In place of calculations or measurements, all entries below give a machine-learned model's estimate of what the named method would yield. Some random noise has been added.

The predicted interface segregation energy (referenced to the dopant inside the semiconductor, negative if the best interface site attracts it) for the Sc interstitial at the interface of Pb (fcc) on Si (001) (remark: an idealized interface), using ML-estimated DFT-r2SCAN, is -1.8 eV.
The predicted interfacial dopant segregation energy for the Ge_Si substitutional defect placed at the Ta<sub>2</sub>B-on-Si (110) interface (remark: an idealized interface), using ML-estimated DFT-r2SCAN, is 0.0 eV.
The ML-estimated r2SCAN+rVV10 prediction for the relaxed separation work (lower of the values for leaving the impurity on the film or on the substrate) of a layer of Bi (0001) on a substrate of MoN-terminated MoN (11-20) with 4.5 atoms/nm² of F sandwiched between them (remark: this method has passed no lab check, and failed one on pairs that react) is 0.9 J m⁻².
Checked the ML-estimated DFT-HSE06 pair binding energy (positive = bound) for neutral defects for a pair made of Au replacing Ge and H replacing Si in zincblende SiGe (an ordered alloy) and got about 1.5 eV.
The entry for Ag at the Ce position adjacent to Ru at the Ce position in ceria (CeO2) records the ML-estimated DFT-HSE06 pair binding energy for neutral pair from neutral constituents (positive = bound) as 0.20 eV.
Property: interfacial segregation energy; system: a substitutional Al atom at the junction of TiCu<sub>2</sub>Al and Si (111) (remark: an idealized interface); ML-estimated DFT-r2SCAN value: -1.4 eV.
For the total association energy (energy released when the vacancy and all dopants come together, all species neutral) for the vacancy-centred B2GaV cluster in diamond-cubic Ge (Fd-3m), the ML-estimated DFT-HSE06 value is 0.70 eV.
With exchange and correlation described by ML-estimated DFT-HSE06, the overall binding energy for a cluster of one N and three C substituted next to a vacancy in diamond cubic silicon (remark: all defects neutral) is 3.96 eV.
Result for a nearest-neighbor Zn_Si–W_i pair in zirconium orthosilicate (ZrSiO4) (I41/amd, #141), ML-estimated DFT-HSE06 level, binding energy (positive if they attract) (between neutral defects): 7.49 eV.
ML-estimated DFT-HSE06 predicts the stepwise interstitial binding energy for the defect in diamond-cubic germanium made by adding a single Mo interstitial to the As3V cluster (remark: all defects neutral) to be 2.6 eV.
We report the ML-estimated DFT-HSE06 binding energy of the complex (isolated defects minus complex) for neutral defects for a V_O-F_O pair in hexagonal La2O3 (P-3m1, trigonal) as about 0.03 eV.
With exchange and correlation described by ML-estimated DFT-HSE06, the binding energy E_b (neutral defects, > 0 is attractive) for P on O's site next to interstitial Cu in monoclinic HfO2 (P21/c) is 3.3 eV.
According to ML-estimated DFT-HSE06, the complex binding energy (energy cost of separating the pair) for neutral defects for the Y-As pair (Y_{Ti}–As_{O}) in tetragonal SrTiO3 (No. 140) equals 0.9 eV.
Applied to a single Zr interstitial at the junction of Er (hcp) and Si (001) (remark: an idealized interface), ML-estimated DFT-r2SCAN gives the segregation energy (dopant energy at the best interface site minus that inside the semiconductor) as about -2.0 eV.
What does ML-estimated DFT-HSE06 give for the pairing energy for neutral pair from neutral constituents (positive means attraction) of the Au-Zn pair (Au(La)–Zn(La)) in hexagonal La2O3? 0.28 eV.
The E<sub>bind</sub> for neutral defects (positive means attraction) that ML-estimated DFT-HSE06 assigns to Be on Al's site next to S on As's site in zinc-blende AlAs (F-43m) is about 2.2 eV.
Estimated work of separation for CaO (110) covered first with 9.3 atoms/nm² of O and then with W (110) (remark: not checked against measurements) (ML-estimated DFT-r2SCAN): 0.9 J m⁻².
System: Si containing an extra C atom between lattice sites attached to the dopant-decorated vacancy GaV; functional: ML-estimated DFT-HSE06; attachment energy (one extra neutral interstitial joining a neutral cluster, positive if bound): about 6.3 eV.
